# Values estimated by a neural network for real and hypothetical materials

Q: What does ML-r2SCAN give for tetragonal Ga1 Li2 Ni1 (space group P4/mmm, tetragonal)?
A: The universal anisotropy index is 4.6.

Q: What does ML-r2SCAN give for orthorhombic Ga1 Sb1 Sc4 (space group Cmcm, orthorhombic)?
A: The states at the Fermi level is 0.649 per eV per atom.

Q: What does ML-HSE06 give for tetragonal Ag2 O4 Rb1 Ta1 (space group I-42m, tetragonal)?
A: The estimated least direct gap is 3.38 eV.

Q: What does ML-r2SCAN give for tetragonal Ca1 Cu2 Ga2 (space group P4/nmm, tetragonal)?
A: The permittivity at 633 nm (ε2) is 13.5.

Task: estimate the ML-r2SCAN+U result for monoclinic Hf6 O13 Sr2 (space group C2/m, monoclinic).
Answer: Debye temperature 369 K

Q: What does ML-r2SCAN give for orthorhombic C6 V5 Zr1 (space group Immm, orthorhombic)?
A: The states at the Fermi level is 0.476 per eV per atom.

Q: What does ML-HSE06 give for monoclinic Ge2 Pb1 S6 Se6 W3 (space group Cc, monoclinic)?
A: The estimated least direct gap with spin-orbit coupling is 1.45 eV.

Q: What does ML-r2SCAN give for cubic Cr1 Mo1 Ta1 W1 (space group F-43m, cubic)?
A: The reflectance (450 nm) is 56.2 %.

Task: estimate the ML-r2SCAN result for monoclinic Al3 Cu7 (space group C2/m, monoclinic).
Answer: longitudinal sound speed 5.47 km/s

Task: estimate the ML-r2SCAN+rVV10 result for Na6Y2SiBi3I4 (space group P1).
Answer: cohesive energy with spin-orbit coupling 2.83 eV/atom

Task: estimate the ML-r2SCAN result for tetragonal Ga1 Ge1 Mg2 Sr1 (space group I4mm, tetragonal).
Answer: bulk over shear modulus 1.219

Q: What does ML-r2SCAN give for orthorhombic Cu3 Rh4 Sc1 (space group Pmmm, orthorhombic) (remark: probably metallic, and in good metals electrons carry most of the heat)?
A: The minimum lattice thermal conductivity is 1.04 W/(m K).

Task: estimate the ML-r2SCAN+rVV10 result for rhombohedral Ir3 P1 Pd8 S3 (space group R-3m, rhombohedral).
Answer: permittivity at 633 nm (ε1) -1.4

Task: estimate the ML-r2SCAN result for orthorhombic Fe1 Hf2 Re1 (space group Pmma, orthorhombic).
Answer: lead of parallel spins over the best other order -17 meV per magnetic atom

Q: What does ML-r2SCAN+rVV10 give for CsMg4InTe3Se2S (space group Cmcm)?
A: The volume is 32.1 Å³ per atom.

Task: estimate the ML-r2SCAN result for tetragonal Ni1 Si1 Ta4 (space group P4/mcc, tetragonal).
Answer: interband ε2 (0.75 eV) 45.0

Task: estimate the ML-r2SCAN result for cubic Cs1 H1 Pb26 Se26 (space group Fm-3m, cubic).
Answer: highest polar longitudinal frequency 474 cm-1

Q: What does ML-r2SCAN+rVV10 give for Pd(111) on an YVO4(100) substrate (remark: this method failed a lab check)?
A: The contact angle is 122 degrees.

Q: What does ML-r2SCAN give for hexagonal Ba3 La2 Sb4 (space group P6_3/mcm, hexagonal)?
A: The sunlight absorbed by an opaque piece is 63.3 %.

Task: estimate the ML-r2SCAN+rVV10 with HSE06 band edges result for Cu2HgSiTe4(001) with a ZrC(100) overlayer (remark: this method failed a lab check).
Answer: hole barrier 0.32 eV

Task: estimate the ML-r2SCAN+rVV10 result for P-3m1 Sc2C(0001) on P42/mnm TiO2(100).
Answer: shortest distance across 2.06 Å

Q: What does ML-r2SCAN give for monoclinic Ba2 Cr4 O28 Se4 Si1 (space group P2_1/c, monoclinic)?
A: The estimated least direct gap is 2.68 eV.

Q: What does ML-r2SCAN give for tetragonal Cu1 Zn4 (space group I4/m, tetragonal)?
A: The estimated band gap with spin-orbit coupling is 0.00 eV.

Task: estimate the ML-r2SCAN result for monoclinic ordered Rb5Ba2AcTe1.5S4.5 (space group C2/m, monoclinic).
Answer: elastic constant (C12) 16 GPa

Q: What does ML-r2SCAN give for Ni7GaSb2Si2 (space group I4/mmm)?
A: The interband ε2 (5 eV) is 7.31.

Task: estimate the ML-r2SCAN result for hexagonal Ni1 P2 Sr2 Zn1 (space group P-6m2, hexagonal).
Answer: hydrostatic bulk modulus 71 GPa

Q: What does ML-r2SCAN give for orthorhombic Fe3 P6 Ti1 Zr2 (space group Cmmm, orthorhombic)?
A: The Curie Weiss temperature is 186 K.

Q: What does ML-r2SCAN give for trigonal Ca1 O6 Te1 Ti1 (space group P312, trigonal)?
A: The hole mass (in the ab plane) is 7.2 m_e.

Q: What does ML-HSE06 give for rhombohedral Ca1 Cl8 Tl6 (space group R-3, rhombohedral)?
A: The estimated least direct gap is 4.23 eV.

Q: What does ML-r2SCAN give for monoclinic N6 Pu2 V3 (space group C2/m, monoclinic)?
A: The largest spin moment within a sphere is 4.13 μB.

Task: estimate the ML-r2SCAN+rVV10 result for orthorhombic H16 O32 S7 Se1 (space group P2_12_12_1, orthorhombic).
Answer: vibrational free energy (50 K) 155.3 meV/atom

Task: estimate the ML-r2SCAN result for trigonal Br2 O8 Sc1 Tl1 (space group P-3m1, trigonal).
Answer: electron mass (in the ab plane) 0.74 m_e